Formula & Space group & System & Functional & Remark & Result \\
\hline
AgZn3GaO5 & P1 & - & ML-r2SCAN & - & electronic permittivity by r2SCAN 4.7 \\
Ca$_{3}$Sr/Al$_{2}$O$_{3}$ stack & - & - & ML-r2SCAN & a learned potential made the glass; this method failed a lab check & effective work function 3.3 eV \\
trigonal RbSrVCl$_{6}$ (rubidium strontium vanadium chloride) & P312, No. 149 & - & ML-r2SCAN+U+rVV10 & - & mean electron effective mass 15 electron masses \\
rhombohedral Al$_{3}$B$_{4}$O$_{12}$Y & R32, No. 155 & Ca substitutional on Y (Ca$_{Y}$) & ML-HSE06 & further charges may be stable & transition level above valence band (0/-1) 0.7 eV \\
tetragonal Ta$_{25}$Sn$_{8}$Ge$_{12}$ (tantalum tin germanide) & P4$_{1}$2$_{1}$2, No. 92 & (100) face & ML-r2SCAN & - & surface energy 1.7 J/m² \\
cubic Hf-Bi compound Hf$_{4}$Bi$_{3}$ & I-43d, No. 220 & - & ML-r2SCAN & - & formation energy -0.1 eV per atom \\
(103)-oriented orthorhombic Sc-Ag-Al compound Sc$_{3}$Ag$_{4}$Al$_{4}$ surface & Immm, No. 71 & - & ML-r2SCAN & - & work function 3.9 eV \\
monoclinic Ge$_{5}$S$_{8}$Se$_{2}$Sr$_{2}$ & C2/c, No. 15 & at 300 kelvin & ML-r2SCAN+rVV10 & - & isotopically pure lattice thermal conductivity 0.9 W/(m K) \\
(112)-oriented orthorhombic Eu-Rh-Ni compound EuRhNi surface & Pnma, No. 62 & - & ML-r2SCAN & - & work function 3.3 eV \\
BiAlO$_{3}$(11-20)/KCl(110) stack, coincidence cell 2 & - & - & ML-r2SCAN+rVV10 with HSE06 band edges & - & valence offset (film less substrate) 0.8 eV \\
film of Ta(110) on GeAsSe(001) & - & - & ML-r2SCAN+rVV10 & this method failed a lab check & work of separation 2.7 J/m² \\
Sr2Bi2Sb18Ir3Pd5 & C2/m & - & ML-r2SCAN+rVV10 & - & estimated band gap 0.0 eV \\
triclinic Au$_{9}$Be$_{2}$Ga$_{12}$Te$_{24}$Zn & P-1, No. 2 & - & ML-r2SCAN+rVV10 & - & estimated band gap 0.0 eV \\
monoclinic CsBiO$_{2}$ (cesium bismuth oxide) & C2/c, No. 15 & - & ML-r2SCAN & - & static dielectric constant 11 \\
Sc8SnSb5 & C2 & - & ML-r2SCAN, quasi-harmonic to first order & - & mean linear thermal expansion at 300 K by r2SCAN 12 10⁻⁶/K \\
Pb$_{0.5}$Sr$_{0.5}$SnO$_{3}$/KTaO$_{3}$, coherently strained to (001)-oriented K$_{0.5}$Ag$_{0.5}$SbO$_{3}$ & - & - & an ML model of a dielectric-dependent hybrid + spin-orbit coupling & this method failed a lab check & electron barrier from the first layer into the second -0.3 eV \\